Machine-learning estimates, not calculations

compound & theory & remark & separation work [J m⁻²] \\
\hline
Pnma IrSi(101) on P-3m1 Ta2C(10-10) & ML-estimated r2SCAN+rVV10 & - & 5.33 \\
CuAu(110)/Mg$_3$Sb$_2$(10-11) & ML-estimated r2SCAN+rVV10 & this method failed a lab check: work of separation & 1.35 \\
Hf$_5$Si$_3$(10-10)/PtIn$_2$(110) & ML-estimated r2SCAN+rVV10 & - & 3.06 \\
Cmcm SrSn(001) on I4/mmm MoSi2(001) & ML-estimated r2SCAN+rVV10 & - & 1.48 \\